Estimates for ideal, clean interfaces

Calculations on the Pa-3 PdAs2(100)/I-4 Ni3P(110) interface with ML-r2SCAN+rVV10 yield a work per unit area to separate the interface into two free surfaces of 1.97 J/m2. Calculations on I4/mmm TiAl3(001) on P4/nmm SmSF(001) with ML-r2SCAN+rVV10 (remark: this method failed a lab check: work of separation) yield a work per unit area to separate the interface into two free surfaces of 2.05 J/m2. Calculations on Fm-3m Ca(111) on P63/mmc Hf2S(0001) with ML-r2SCAN+rVV10 yield a work per unit area to separate the interface into two free surfaces of 2.55 J/m2. Calculations on the Fm-3m Au(111)/I4/mmm Ca4As2O(101) interface with ML-r2SCAN+rVV10 (remark: this method failed a lab check: work of separation) yield a work per unit area to separate the interface into two free surfaces of 1.44 J/m2. With ML-r2SCAN+rVV10, we obtain for the Cmcm ScGe(010)/Fm-3m NaCl(110) interface (remark: this method failed a lab check: work of separation) a work per unit area to separate the interface into two free surfaces of 0.47 J/m2. Calculations on the P63/mmc Hf(0001)/R-3 CaSnO3(0001) interface with ML-r2SCAN+rVV10 (remark: this method failed a lab check: work of separation) yield a work per unit area to separate the interface into two free surfaces of 2.26 J/m2. With ML-r2SCAN+rVV10, we obtain for the I-43d Cu15Si4(100)/I4/mmm Ca4P2O(001) interface (remark: this method failed a lab check: work of separation) a work per unit area to separate the interface into two free surfaces of 1.69 J/m2. With ML-r2SCAN+rVV10, we obtain for the P-3m1 HfS2(0001)/I4122 CdAs2(100) interface a work per unit area to separate the interface into two free surfaces of 0.53 J/m2.